Estimates from a network trained on simulations for known or invented materials (not calculations):

Q: What does an ML model of the study of adsorption in HSE06+D4 (starting from r2SCAN's structures) give for the (111) surface of Fe4Co8Al3P in Pm-3m?
A: The E_ads of CO (HSE06+D4) is -2.2 eV.

Q: What does ML-hybrid DFT (HSE06) give for melt-quenched amorphous Ge17As13Se40S30 (remark: a learned potential made the glass)?
A: The predicted Eg excluding tail states is 2.6 eV.

Q: What does ML-DFT (r2SCAN) give for the (0001) face of Sn2NbAlB8 in No. 191?
A: The WF is 4.6 eV.

Q: What does ML-DFT (r2SCAN) give for Zr4FeAl in No. 124?
A: The plasma energy is 2.3 eV.